| Crystal | Symmetry | Case | Theory | Remark | Result |
|---|---|---|---|---|---|
| InGaP2 | R3m | interstitial H, in the growth that favours it most | ML-r2SCAN with HSE06 band edges | further charges may be stable | formation energy (charge -1, Fermi level at VBM) 3.07 eV |
| C9H16Al10O | P-1 | - | ML-r2SCAN+SOC | - | SOC-induced conduction-band spin splitting 0.0 meV |
| monoclinic La10ZnAu3 | Cm | - | ML-r2SCAN | - | R at λ = 633 nm 68.3 % |
| tetragonal Ba2FeSbO6 | I4/m | - | ML-HSE06 | - | index of refraction 2.12 |
| Ca2TaVO6 | P21/c | - | ML-r2SCAN+U and HSE06 | - | largest ω_LO among the polar modes 788 cm-1 |
| tetragonal LaPdAuIr2 | P4/nmm | - | ML-r2SCAN | - | minimum unscreened plasma energy over polarizations 2.78 eV |
| orthorhombic Ca7YbAs8H8 | Cmm2 | - | ML-r2SCAN | - | interband ε_2 at 0.75 eV 3.71 |
| tetragonal Nb3Ga2In | P4_2/mmc | - | ML-r2SCAN | - | average volume per atom 17.7 A^3/atom |
| CsCa(NO2)3 | R3 | - | ML-r2SCAN | - | highest piezoelectric d constant for shear deformation 4.5 pC/N |
| P12H16Br2CuN4O2 | P-1 | - | ML-r2SCAN+rVV10 shifted to the HSE06 gap | - | n(589 nm) 2.02 |
| hexagonal TlMgF3 (thallium magnesium fluoride) | P6_3/mmc | T = 300 K | ML-r2SCAN+U | - | κ_ph 2.09 W/(m·K) |
| rhombohedral TlBiS2 (thallium bismuth sulfide) | R-3m | - | ML-r2SCAN+rVV10 | - | constant-volume specific heat (Cv, 298 K) 0.199 kJ/(kg K) |